# Neural-network predictions for known or invented materials (not calculations)

When the aluminum indium fluoride AlInF<sub>6</sub> [R-3] (at 300 kelvin) is calculated with ML-r2SCAN meta-GGA, the κ<sub>L</sub> along c is 9 W/m·K.

We ran ML-r2SCAN meta-GGA on Ba4Cu2SeSO12 [Pm] (at 300 K) and found that its κ<sub>L</sub> along c is 1.2 W/m·K.

When AgBi<sub>2</sub>SbO<sub>6</sub> [R3] (at 300 kelvin) is calculated with ML-r2SCAN meta-GGA, the κ<sub>L</sub> along c is 1.3 W/m·K.

We ran ML-r2SCAN meta-GGA on Sr4Cr4O11 [P1] (at 300 K) and found that its κ<sub>L</sub> along c is 2.5 W/m·K.

When NaAu(IO3)4 [C2] (at 300 K) is calculated with ML-r2SCAN meta-GGA, the κ<sub>L</sub> along c is 1.2 W/m·K.

We ran ML-r²SCAN+rVV10 on Ga10Te6Se5S4 [Ima2] (at 300 K) and found that its κ<sub>L</sub> along c is 2.0 W/m·K.

We ran ML-r²SCAN+rVV10 on BiOCl (bismuthyl chloride) [P4/nmm] (at 300 kelvin) and found that its κ<sub>L</sub> along c is 1.1 W/m·K.

We ran ML-r2SCAN meta-GGA on the strontium lanthanum oxide SrLa<sub>2</sub>O<sub>4</sub> [C2] (at 300 kelvin) and found that its κ<sub>L</sub> along c is 2.9 W/m·K.

When Ba<sub>2</sub>Zn<sub>3</sub>PoSe<sub>8</sub> [Cmc2<sub>1</sub>] (at 300 kelvin) is calculated with ML-r²SCAN+rVV10, the κ<sub>L</sub> along c is 0.7 W/m·K.

We ran ML-r²SCAN+U on Ba2MnGaO5 [Ima2] (at 300 K) and found that its κ<sub>L</sub> along c is 3.0 W/m·K.

When Sb(SO4)F3 [P212121] (at 300 K) is calculated with ML-r2SCAN meta-GGA, the κ<sub>L</sub> along c is 0.9 W/m·K.

We ran ML-r²SCAN+rVV10 on RbNbOCl<sub>4</sub> [C2] (at 300 kelvin) and found that its κ<sub>L</sub> along c is 1.4 W/m·K.

We ran ML-r2SCAN meta-GGA on Zn2SnSiP4 [I-4] (at 300 K) and found that its κ<sub>L</sub> along c is 26 W/m·K.

We ran ML-r²SCAN+U on SrNiP2O7 [P21/c] (at 300 K) and found that its κ<sub>L</sub> along c is 2.4 W/m·K.

When the potassium lanthanum fluoride K<sub>4</sub>LaF<sub>7</sub> [P2] (at 300 kelvin) is calculated with ML-r2SCAN meta-GGA, the κ<sub>L</sub> along c is 0.9 W/m·K.

We ran ML-r2SCAN meta-GGA on the yttrium titanium oxide Y<sub>2</sub>TiO<sub>5</sub> [Cc] (at 300 kelvin) and found that its κ<sub>L</sub> along c is 4 W/m·K.

We ran ML-r2SCAN meta-GGA on the nickel zinc fluoride NiZnF<sub>4</sub> [C2/c] (at 300 kelvin) and found that its κ<sub>L</sub> along c is 6 W/m·K.

We ran ML-r²SCAN+U on the cadmium tin molybdenum oxide CdSnMo<sub>2</sub>O<sub>6</sub> [R3] (at 300 kelvin) and found that its κ<sub>L</sub> along c is 10 W/m·K.

When the potassium cobalt oxide KCoO<sub>2</sub> [C2/c] (at 300 kelvin) is calculated with ML-r2SCAN meta-GGA, the κ<sub>L</sub> along c is 5 W/m·K.

When hexagonal perovskite Ba<sub>5</sub>Ta<sub>4</sub>O<sub>15</sub> (at 300 kelvin) is calculated with ML-r2SCAN meta-GGA, the κ<sub>L</sub> along c is 2.2 W/m·K.

When Co<sub>2</sub>ZnSnSeS<sub>3</sub> [P1] (at 300 kelvin) is calculated with ML-r2SCAN meta-GGA, the κ<sub>L</sub> along c is 4 W/m·K.

When Na<sub>2</sub>Cu<sub>2</sub>Ge<sub>4</sub>O<sub>11</sub> [P-1] (at 300 kelvin) is calculated with ML-r2SCAN meta-GGA, the κ<sub>L</sub> along c is 2.1 W/m·K.

We ran ML-r²SCAN+rVV10 on Cd<sub>2</sub>GeSe<sub>4</sub> [I-42m] (at 300 kelvin) and found that its κ<sub>L</sub> along c is 3.0 W/m·K.

We ran ML-r2SCAN meta-GGA on the barium beryllium sulfide BaBeS<sub>2</sub> [Cm] (at 300 kelvin) and found that its κ<sub>L</sub> along c is 2.1 W/m·K.

When YZn<sub>2</sub>PN<sub>4</sub> [I-42m] (at 300 kelvin) is calculated with ML-r2SCAN meta-GGA, the κ<sub>L</sub> along c is 11 W/m·K.

When BiOF (bismuthyl fluoride) [P4/nmm] (at 300 kelvin) is calculated with ML-r²SCAN+rVV10, the κ<sub>L</sub> along c is 1.7 W/m·K.

We ran ML-r2SCAN meta-GGA on Er2O2Te [I4/mmm] (at 300 K) and found that its κ<sub>L</sub> along c is 2.3 W/m·K.

We ran ML-r²SCAN+rVV10 on LiTlTeSe [I222] (at 300 K) and found that its κ<sub>L</sub> along c is 1.6 W/m·K.

We ran ML-r2SCAN meta-GGA on the lead cadmium fluoride PbCd<sub>2</sub>F<sub>8</sub> [I422] (at 300 kelvin) and found that its κ<sub>L</sub> along c is 2.2 W/m·K.

When the mercury chromium vanadium oxide Hg<sub>2</sub>CrV<sub>3</sub>O<sub>8</sub> [R-3] (at 300 kelvin) is calculated with ML-r²SCAN+U, the κ<sub>L</sub> along c is 3.0 W/m·K.

When the strontium silver selenide Sr<sub>2</sub>Ag<sub>2</sub>Se<sub>3</sub> [Pbca] (at 300 kelvin) is calculated with ML-r2SCAN meta-GGA, the κ<sub>L</sub> along c is 0.6 W/m·K.

When Ba3Cr2S6 [R-3c] (at 300 K) is calculated with ML-r²SCAN+rVV10, the κ<sub>L</sub> along c is 2.9 W/m·K.